Compound  Theory  Remark  Static dielectric constant
a-Mg-As-S (40 at.% As and 1 at.% S, balance Mg)  ML-r2SCAN  a learned potential made the glass  14.0
amorphous As24Sb45Ca31  ML-r2SCAN  a learned potential made the glass  24.7